Estimates, from a fitted model

Columns: ML-estimated Debye temperature θ_D [K]; ML-estimated isotropic shear modulus [GPa]; ML-estimated formation enthalpy [eV/atom]
Ba0.7Sr0.3LaNiO4: 362, 59, -2.69
Tm3Ho3Ga2Si: 243, 40.9, -0.62
Ti2In2O7: 530, 85, -2.65
SrCo5P3: 446, 81, -0.69
SnH6C2SeOF2: 211, 6.4, -0.74
CdTb2S3.19Te0.81: 218, 22.4, -1.77
Rb2Ga3: 199, 13.2, -0.21
CeGe12Ru4: 363, 73, -0.35
GeMo6Co6: 446, 112, -0.12
Ba2ScReO6: 451, 80, -2.97
Ba0.66Sr0.34Pb3: 128, 16.6, -0.45
DyBiGe: 216, 36.0, -0.72
Al3Ge: 381, 33.5, -0.06
LaTiNi2B2: 443, 74, -0.57
K5GeO4: 285, 13.8, -1.75
LiCu2Si0.3Pb0.7: 254, 35.1, -0.12
Ta3Cu2: 292, 78, -0.01
NiGa4Co: 359, 58, -0.31
NaGaS2 [I-42d]: 256, 13.2, -1.16
NdIrO2: 298, 62, -2.23
LaAs12Rh4: 347, 71, -0.56
Nb2AgC: 311, 57, -0.27
GdHg4P12: 251, 30.4, -0.25
Ba2GdInS5: 246, 26.1, -1.98